Surrogate-model predictions

We ran estimated HSE06 on one Ba atom in place of a host Si atom with the F_O substitutional defect as its nearest neighbour in α-quartz SiO2 and found that its Fermi-level-dependent binding energy at the conduction band's bottom is 0.19 eV.
When a complex of F at a N site and a Ga interstitial in wurtzite GaN is calculated with ML-estimated HSE06, the binding energy (positive if they attract) (Fermi level at mid-gap) is -0.5 eV.
We ran ML-predicted HSE06 on an extra, interstitial F atom beside a B_Ge substitution in diamond-cubic Ge (Fd-3m) and found that its binding energy (attraction positive) for B_Ge(-1) + F_i(-1) → B_Ge–F_i(-2) is -0.2 eV.
When Br on O's site next to interstitial Be in rutile TiO2 is calculated with ML-HSE06, the association energy for Br_O(+1) + Be_i(+1) → Br_O–Be_i(+2) is -0.11 eV.
We ran ML-estimated HSE06 on S substituting for C beside As in place of one Si atom in 4H-SiC (P63mc) and found that its energy gain upon As_Si(+1) + S_C(+2) → As_Si–S_C(+3) is -1.49 eV.
We ran estimated HSE06 on As on Hf's site next to interstitial O in HfZrO4 (Pc) (an ordered alloy) and found that its charge-neutral pair binding energy is 1.45 eV.
When Re substituting for Al with the As_N substitutional defect as its nearest neighbour in wurtzite AlN is calculated with ML-HSE06, the binding energy with pair and constituents neutral is 0.84 eV.
When the complex formed by a H interstitial and a vanadium interstitial in Si-I is calculated with ML-predicted HSE06, the E<sub>bind</sub> (energy cost of separating the pair) for Fermi level at the conduction band minimum is 1.69 eV.